{"formula": "NbCuGaAl", "sg": "Pmmm", "xc": "ML-r2SCAN meta-GGA", "bulk modulus B [GPa]": 153}
{"formula": "ThRh", "sg": "P63/mmc", "xc": "ML-r²SCAN+rVV10", "bulk modulus B [GPa]": 121}